Machine-learning estimates, not calculations

When a vacancy of Sn next to interstitial C in rutile SnO2 (P42/mnm) is calculated with surrogate HSE (remark: shallow levels aren't counted), the trap depth Ec − Et (3+/2+) is 1.82 eV.

We ran ML-HSE on the Sc_B-V_As associate in cubic boron arsenide (F-43m, no. 216) (remark: shallow levels aren't counted) and found that its trap depth Ec − Et (0/−) is 0.7 eV.

We ran surrogate HSE on the Fe_C-Sc_Si associate in 4H-silicon carbide (remark: shallow levels aren't counted) and found that its trap depth Ec − Et (2+/+) is 2.93 eV.

When Ni on Si's site next to interstitial K in HfSiO4 (I41/amd) is calculated with surrogate HSE (remark: shallow levels aren't counted), the trap depth Ec − Et (+/0) is 5.63 eV.

When the B_Mo-F_i associate in 2H-molybdenum disulfide (P63/mmc, no. 194) is calculated with ML-estimated HSE (remark: shallow levels aren't counted), the trap depth Ec − Et (2−/3−) is 0.24 eV.

When Cu on Hf's site next to Mo on Hf's site in monoclinic HfO2 (P21/c) is calculated with estimated HSE (remark: shallow levels aren't counted), the trap depth Ec − Et (3−/4−) is 0.48 eV.

We ran surrogate HSE on the Hf_W-In_W associate in 2H-tungsten diselenide (P63/mmc, no. 194) (remark: shallow levels aren't counted) and found that its trap depth Ec − Et (−/2−) is 0.91 eV.

When the C_La-V_La associate in hexagonal lanthanum oxide is calculated with estimated HSE (remark: shallow levels aren't counted), the trap depth Ec − Et (+/0) is 4.17 eV.

When the Na_Si-C_i associate in beta-silicon nitride (P63/m, no. 176) is calculated with estimated HSE (remark: shallow levels aren't counted), the trap depth Ec − Et (−/2−) is 2.82 eV.

We ran estimated HSE on the Be_Al-N_O associate in α-alumina (remark: shallow levels aren't counted) and found that its trap depth Ec − Et (0/−) is 5.89 eV.

We ran ML-estimated HSE on the O_N-Fe_i associate in wurtzite gallium nitride (remark: shallow levels aren't counted) and found that its trap depth Ec − Et (3+/2+) is 3.04 eV.

When the Ba_Mg-Nb_Mg associate in rock-salt magnesium oxide is calculated with ML-estimated HSE (remark: shallow levels aren't counted), the trap depth Ec − Et (3+/2+) is 3.96 eV.

We ran ML-estimated HSE on the Mo_Ga-Sc_Ga associate in beta-gallium oxide (remark: shallow levels aren't counted) and found that its trap depth Ec − Et (2+/+) is 2.14 eV.

We ran surrogate HSE on the Ag_Si-C_Si associate in zinc-blende Si0.5Ge0.5 (ordered alloy phase) (remark: shallow levels aren't counted) and found that its trap depth Ec − Et (−/2−) is 0.27 eV.

When the Be_Hf-La_Zr associate in ordered Hf0.5Zr0.5O2 (Pc, no. 7) (ordered alloy phase) is calculated with ML-estimated HSE (remark: shallow levels aren't counted), the trap depth Ec − Et (0/−) is 4.52 eV.

We ran surrogate HSE on the C_Sc-V_Sc associate in bixbyite scandium oxide (remark: shallow levels aren't counted) and found that its trap depth Ec − Et (2+/+) is 4.93 eV.

When Al on B's site next to Ga on N's site in h-BN (P63/mmc) is calculated with ML-predicted HSE (remark: shallow levels aren't counted), the trap depth Ec − Et (−/2−) is 1.06 eV.

We ran ML-estimated HSE on the Ga_In-Mn_In associate in bixbyite indium oxide (Ia-3, no. 206) (remark: shallow levels aren't counted) and found that its trap depth Ec − Et (2+/+) is 2.05 eV.

We ran surrogate HSE on the Ca_Si-Cu_i associate in sinoite (disilicon dinitride oxide) (remark: shallow levels aren't counted) and found that its trap depth Ec − Et (+/0) is 5.27 eV.

When the V_Te-V_Te associate in zinc-blende ZnTe is calculated with ML-estimated HSE (remark: shallow levels aren't counted), the trap depth Ec − Et (4+/2+) is 1.93 eV.

When the Mg_Ti-Be_i associate in anatase titanium dioxide is calculated with ML-estimated HSE (remark: shallow levels aren't counted), the trap depth Ec − Et (3+/2+) is 3.08 eV.